Estimates for ideal, clean interfaces

compound  theory  remark  work of interfacial separation [J/m2]
trigonal NiTe₂(0001)/orthorhombic ScSi(010) interface  ML-predicted r2SCAN+rVV10  -  1.5
orthorhombic PtSi(101)/rhombohedral BiI₃(01-12) interface  ML-predicted r2SCAN+rVV10  this method failed a lab check: work of separation  0.9
NaCl-type HgPo(110)/cubic GeTe(100) interface  ML-predicted r2SCAN+rVV10  this method failed a lab check: work of separation  0.8
hexagonal Ti(10-11)/vacancy-ordered double perovskite Cs₂ZrCl₆(110) interface  ML-predicted r2SCAN+rVV10  this method failed a lab check: work of separation  0.9